Read every value below as a machine-learned estimate of what the stated method would give, not as a calculation or measurement. Some random noise has been added.

The ML-predicted r2SCAN meta-GGA functional places the work of separation (relaxed separated slabs minus the joined interface, per unit area, with the impurity on its preferred side) for an interface holding B at a dose of 1.1e15 cm^-2 between Re(0001) and TaN-terminated TaN(11-21) (ε-TaN structure) (remark: not checked against measurements) at 3.8 J/m^2.
Q: What is the ML-predicted r²SCAN+rVV10 relaxed work of separation (cost per unit area of detaching the film, with the impurity on the more favourable face) for Pd(111)/HfO2(210) (polar orthorhombic hafnia structure) with a sheet density of 2.6e14 B atoms per cm² between film and substrate (remark: this method failed a lab check: a work of adhesion's change between two substrates)? A: 1.4 J/m^2.
For the association energy (neutral pair from neutral constituents, energy cost of separating the pair) of a cadmium–silver defect pair ($\mathrm{Cd_{Sc}}$–$\mathrm{Ag_{i}}$) in cubic Sc$_{2}$O$_{3}$, ML-predicted HSE06 hybrid DFT yields 5.1 eV.
Applied to Au(111) on TiSi(001) (FeB structure) with 4.2e14 atoms/cm² of H trapped beneath the film (remark: not checked against measurements), ML-predicted r2SCAN meta-GGA gives the film-substrate work of separation (including relaxation, with the impurity remaining on the surface where it is more stable) as about 1.7 J/m^2.
In the ML-predicted r²SCAN+rVV10 description of Bi(0001) in contact with B-terminated ZrB2(0001) (aluminium diboride structure) across an interface containing 9.8 atoms of Zr per square nanometre (remark: this method has passed no lab check, and failed one on pairs that react), the relaxed separation work (lower of the values for leaving the impurity on the film or on the substrate) is 3.0 J/m^2.
